ML-r2SCAN+rVV10 gives Pnma SrZnO2(001) on Fm-3m CaF2(111) (remark: this method failed a lab check) a work of interfacial separation of 0.99 J/m².
ML-r2SCAN+rVV10 predicts that trigonal SrMg2Sb2(0001)/rhombohedral Bi2Te2S(0001) (remark: this method failed a lab check) has a work of interfacial separation of 0.39 J/m².
ML-r2SCAN+rVV10 gives tetragonal GeO2(110)/ferroelectric orthorhombic ZrO2(100) (remark: this method failed a lab check) a work of interfacial separation of 1.52 J/m².
ML-r2SCAN+rVV10 gives P21 HfZrO4(001) [ferroelectric hafnia (100)] on F-43m GaAs(100) (remark: this method failed a lab check) a work of interfacial separation of 1.02 J/m².
ML-r2SCAN+rVV10 predicts that orthorhombic AlGaN2(010) [wurtzite (10-10)]/orthorhombic TiGe2(111) (remark: this method failed a lab check) has a work of interfacial separation of 1.70 J/m².
ML-r2SCAN+rVV10 gives C49 ZrSi2(010)/cubic CaSe(100) (remark: this method failed a lab check) a work of interfacial separation of 0.98 J/m².
ML-r2SCAN+rVV10 predicts that tetragonal Rb2HgO2(001)/rhombohedral NaTmS2(10-14), coincidence cell 3 (remark: this method failed a lab check) has a work of interfacial separation of 0.47 J/m².
ML-r2SCAN+rVV10 predicts that rhombohedral Y2C(10-14)/monoclinic BiVO4(110) (remark: this method failed a lab check) has a work of interfacial separation of 3.14 J/m².
ML-r2SCAN+rVV10 predicts that delafossite PtCoO2(01-12)/tetragonal Ba2OTe(001) (remark: this method failed a lab check) has a work of interfacial separation of 0.84 J/m².
ML-r2SCAN+rVV10 gives cubic TiW(100) [bcc (100)]/h-YInO3(11-20) (remark: this method failed a lab check) a work of interfacial separation of 2.80 J/m².
ML-r2SCAN+rVV10 gives bcc K(100)/rutile IrO2(100), coincidence cell 2 (remark: this method failed a lab check) a work of interfacial separation of 2.00 J/m².
ML-r2SCAN+rVV10 gives cubic NaBr(100)/tetragonal V5Si3(110) (remark: this method failed a lab check) a work of interfacial separation of 0.72 J/m².